Surrogate-model predictions

Cmcm Y3Ge4 (001) with a P42/mnm TaO2 (100) overlayer | ML-r2SCAN+rVV10 | work of separation: 1.2 J/m²
P63/mmc Nb2GaC (0001) with a Fm-3m Co2MnAl (111) overlayer | ML-r2SCAN+rVV10 | work of separation: 4.9 J/m²
F-43m AgI (100) with a Pm-3m ZrIr3 (111) overlayer | ML-r2SCAN+rVV10 (remark: this method failed a lab check: work of separation) | work of separation: 1.4 J/m²
Pnma Ni2Si (101) with a P4/nmm ZrS (001) overlayer | ML-r2SCAN+rVV10 | work of separation: 1.4 J/m²
Pnnm CuSe2 (101) with a Fm-3m HfN (100) overlayer | ML-r2SCAN+rVV10 | work of separation: 2.5 J/m²
Cmc21 BaMgF4 (010) with a Fd-3m Ca2Ta2O7 (110) overlayer | ML-r2SCAN+rVV10 | work of separation: 0.5 J/m²
F-43m ZnTe (110) with a P6222 NbGe2 (10-10) overlayer | ML-r2SCAN+rVV10 (remark: this method failed a lab check: work of separation) | work of separation: 1.1 J/m²
R-3m CdCl2 (0001) with a P6222 TaGe2 (0001) overlayer | ML-r2SCAN+rVV10 (remark: this method failed a lab check: work of separation) | work of separation: 0.5 J/m²